# Estimates from a network trained on simulations for possibly hypothetical materials (not first-principles results)

Task: estimate the ML-r2SCAN+rVV10 result for Mo(110) on WB(112) (α-MoB structure) (remark: this method failed a lab check).
Answer: work of separation (WoS) 5.06 J/m^2

Q: What does ML-r2SCAN+rVV10 give for the Al$_{2}$O$_{3}$ (01$\bar{1}$2) (corundum type)/CuZn (110) interface (remark: this method failed a lab check)?
A: The work of separation (WoS) is 1.00 J/m^2.

Task: estimate the ML-r2SCAN+rVV10 result for TiN(001) on ZrC(001) (rock salt structure) (remark: this method failed a lab check).
Answer: work of separation (WoS) 1.36 J/m^2

Task: estimate the ML-r2SCAN+rVV10 result for Pt(111) on TaC(001) (rock salt structure) (remark: this method failed a lab check).
Answer: work of separation (WoS) 3.51 J/m^2